formula  space group  case  method  remark  result
Fe3AlC2 (iron aluminum carbide)  Cmcm, no. 63  -  ML-r²SCAN, quasi-harmonic to first order  -  mean linear thermal expansion coefficient at 300 K from r2SCAN 8 ppm/K
potassium strontium sulfate (K2Sr(SO4)2)  R-3m, no. 166  -  ML-HSE06  -  predicted Eg 7.9 eV
CaHgSi2P4  I-4  P vacancy  ML-DD-RSH-CAM  further charges may be stable  (+/0) charge transition level above the VBM 0.8 eV
amorphous Pt48Sr29B23 oxynitride with 42% N  -  -  ML-r²SCAN with HSE06's shift  a learned potential made the glass; this method failed a lab check  predicted optical band gap (Tauc) 2.9 eV
In4C3  I-43d  Pb on C's site  ML-r²SCAN with HSE06 band edges  further charges may be stable  (+/0) charge transition level above the VBM 0.4 eV
AuMg/amorphous ZrO2 gate stack, with 4.5 interfacial O atoms per nm²  -  -  ML-r2SCAN  a learned potential made the glass; this method failed a lab check  effective work function (EWF) 4.1 eV
InGaAlSb3 (indium gallium aluminum antimonide)  Imm2, no. 44  H interstitial (H_i), optimal growth conditions for forming the defect  ML-r²SCAN+rVV10 with HSE06 band edges  further charges may be stable  formation energy for EF in the middle of the band gap 1.8 eV
Fe-Rh compound FeRh3  I4/mmm, no. 139  (112)-oriented surface  ML-r2SCAN  -  r²SCAN adsorption energy of F -0.4 eV
ordered CaLaSi0.5Ge0.5  F-43m, no. 216  -  ML-r²SCAN+rVV10  -  predicted Eg 0.0 eV
In0.625Ga0.375P/InP heterojunction, strained to GaAs (001)  -  -  ML-HSE06+SOC  this method failed a lab check  ΔEc (InP relative to In0.625Ga0.375P) -0.2 eV
film of Ta(110) on BaSO4(001) (baryte type)  -  -  ML-r²SCAN+rVV10  this method failed a lab check  work of separation W_sep 0.7 J m-2
Ag2ZnGeS4  I-42m  -  ML-HSE06  without LO-TO splitting  highest phonon wavenumber at q = 0 (without LO–TO splitting) 392 1/cm